Estimated by a model fitted to DFT

ML-estimated hybrid DFT (HSE06) run on carbon (space group Fd-3m), Au substitutional neighboring an O substitutional finished: binding energy for neutral pair from neutral constituents (positive = bound) = 5.13 eV
estimated DFT (r2SCAN) run on nickel, F–vacancy pair moving on the Ni sublattice finished: migration barrier = 1.01 eV
ML-estimated hybrid DFT (HSE06) run on gallium oxide (space group C2/m), interstitial Ni diffusion, β-phase, neutral charge state finished: migration barrier = 0.27 eV
ML-DFT (r2SCAN) run on silicon carbide (space group P63mc), S–vacancy pair moving on the C sublattice, 4H, 1+ charge state finished: migration barrier = 4.21 eV
surrogate hybrid DFT (HSE06) run on HfZrO4 (space group Pc), Ti on Zr's site next to interstitial K, an ordered alloy finished: binding energy for Ti_Zr⁰ + K_i⁺ ⇌ (Ti_Zr-K_i)⁺ (positive = bound) = 0.34 eV
estimated hybrid DFT (HSE06) run on aluminum nitride, B substitutional on Al neighboring a C substitutional on Al (remark: shallow levels aren't counted) finished: double donor level (+/2+) above E_v = 0.69 eV
surrogate DFT (r2SCAN) run on ZrO2 (space group P42/nmc), C migration by the interstitial mechanism, tetragonal, charge -2 finished: migration barrier = 1.48 eV
surrogate hybrid DFT (HSE06) run on silicon, Mg substitutional neighboring a Cu interstitial finished: binding energy for Mg_Si⁻ + Cu_i⁺ ⇌ (Mg_Si-Cu_i)⁰ (positive = bound) = 1.1 eV
ML-predicted hybrid DFT (HSE06) run on germanium, vanadium substitutional neighboring a Zn substitutional finished: binding energy for vanadium_Ge⁺ + Zn_Ge²⁻ ⇌ (vanadium_Ge-Zn_Ge)⁻ (positive = bound) = 0.91 eV
ML-estimated hybrid DFT (HSE06) run on monoclinic hafnium oxide, N substitutional on O neighboring a Sc substitutional on Hf finished: binding energy for E_F at midgap (positive = bound) = -0.4 eV
estimated hybrid DFT (HSE06) run on IGZO (space group P2/m), Hf substitutional on In neighboring a K substitutional on Zn, alloy with ordered site occupancy finished: binding energy for neutral pair from neutral constituents (positive = bound) = 2.76 eV
surrogate hybrid DFT (HSE06) run on hexagonal boron nitride, Al substitutional on B neighboring a Fe interstitial finished: binding energy for Al_B⁻ + Fe_i⁰ ⇌ (Al_B-Fe_i)⁻ (positive = bound) = 1.89 eV
ML-predicted hybrid DFT (HSE06) run on rutile titanium dioxide, Ge substitutional on Ti neighboring a N substitutional on O finished: binding energy for Ge_Ti⁰ + N_O⁵⁺ ⇌ (Ge_Ti-N_O)⁵⁺ (positive = bound) = 0.36 eV
estimated DFT (r2SCAN) run on hafnium silicate (space group I41/amd), interstitial I diffusion, zircon-type, 1+ charge state finished: migration barrier = 0.35 eV
ML-hybrid DFT (HSE06) run on beta-silicon nitride, As substitutional on N neighboring an O interstitial finished: binding energy for neutral pair from neutral constituents (positive = bound) = 2.02 eV
ML-estimated hybrid DFT (HSE06) run on α-tin monoxide, C interstitial neighboring a H interstitial finished: binding energy for neutral pair from neutral constituents (positive = bound) = 1 eV
ML-predicted hybrid DFT (HSE06) run on θ-alumina, Ag substitutional on Al neighboring a Mg substitutional on Al (remark: shallow levels aren't counted) finished: triple acceptor level (3-/2-) below E_c = 3.55 eV
surrogate DFT (r2SCAN) run on ZrSiO4 (space group I41/amd), Sn migration by the interstitial mechanism, zircon-type, charge 0 finished: migration barrier = 0.38 eV
ML-estimated DFT (r2SCAN) run on disilicon dinitride oxide (space group Cmc21), interstitial B diffusion, orthorhombic, 1+ charge state finished: migration barrier = 1.52 eV
ML-hybrid DFT (HSE06) run on zinc-blende GaAs (space group F-43m), Nb on Ga's site next to interstitial Fe finished: binding energy for E_F at the CBM (positive = bound) = 0.36 eV
ML-hybrid DFT (HSE06) run on gallium nitride, Mn substitutional on Ga neighboring a Ti substitutional on Ga finished: binding energy for Mn_Ga⁰ + Ti_Ga⁺ ⇌ (Mn_Ga-Ti_Ga)⁺ (positive = bound) = 0.2 eV
ML-estimated DFT (r2SCAN) run on CoSi2 (space group Fm-3m), Ni migration by the vacancy mechanism, fluorite-type, on Co's site, paired with a vacancy of Co finished: migration barrier = 2.57 eV
ML-hybrid DFT (HSE06) run on cadmium telluride, Re–vacancy pair moving on the Cd sublattice, 3- charge state finished: migration barrier = 1.63 eV
ML-estimated hybrid DFT (HSE06) run on alpha-quartz silica, Re substitutional on Si neighboring a H interstitial (remark: shallow levels aren't counted) finished: double acceptor level (2-/-) above E_v = 7.58 eV
ML-hybrid DFT (HSE06) run on gallium antimonide, K substitutional on Ga neighboring a Sc substitutional on Ga finished: binding energy for neutral pair from neutral constituents (positive = bound) = 0.11 eV
ML-hybrid DFT (HSE06) run on hexagonal lanthanum oxide (space group P-3m1), Re substitutional on La neighboring a Se substitutional on O (remark: shallow levels aren't counted) finished: double donor level (+/2+) below E_c = 2.19 eV
surrogate hybrid DFT (HSE06) run on zinc oxide, S substitutional on O neighboring a F interstitial finished: binding energy for neutral pair from neutral constituents (positive = bound) = 0.41 eV
ML-estimated hybrid DFT (HSE06) run on bixbyite In2O3 (space group Ia-3), Al on In's site next to Sr on In's site (remark: shallow levels aren't counted) finished: acceptor ionization energy (-/0) = 1.01 eV
estimated hybrid DFT (HSE06) run on zinc selenide, P substitutional on Se neighboring a H interstitial finished: binding energy for neutral pair from neutral constituents (positive = bound) = 3.49 eV
ML-hybrid DFT (HSE06) run on rutile SnO2 (space group P42/mnm), Be on Sn's site next to K on Sn's site finished: binding energy for Be_Sn⁰ + K_Sn⁻ ⇌ (Be_Sn-K_Sn)⁻ (positive = bound) = 2.49 eV
ML-estimated hybrid DFT (HSE06) run on 2H-molybdenum disulfide (space group P63/mmc), S-on-Mo antisite defect neighboring a S vacancy (remark: shallow levels aren't counted) finished: acceptor ionization energy (-/0) = 0.6 eV
surrogate hybrid DFT (HSE06) run on cubic boron arsenide, In substitutional on B neighboring a C interstitial (remark: shallow levels aren't counted) finished: transition level (0/2+) above E_v = 0.2 eV